Approximate values from a learned model for materials that may not exist:

Ca4Cd3Si4P10 (P21)
functional: ML-r²SCAN+rVV10
predicted gap slope with log volume: 1.94 eV

CsLuP2O7 (P21/c)
functional: ML-r2SCAN
predicted gap slope with log volume: -3.77 eV

Ag5FeF8 (I-4)
functional: ML-r2SCAN
predicted gap slope with log volume: 0.29 eV

Er2MoO6 (Cmcm)
functional: ML-r2SCAN
remark: 4f levels left out
predicted gap slope with log volume: 2.55 eV

LiBe4PO7 (P63mc)
functional: ML-r2SCAN
predicted gap slope with log volume: -7.87 eV

strontium gallate (P21/m)
functional: ML-r2SCAN
predicted gap slope with log volume: -7.70 eV

Tl2CaO2 (P-3m1)
functional: ML-r²SCAN+rVV10
predicted gap slope with log volume: 2.74 eV

SrCo2Mn2O8 (R-3)
functional: ML-r²SCAN+U
predicted gap slope with log volume: -0.45 eV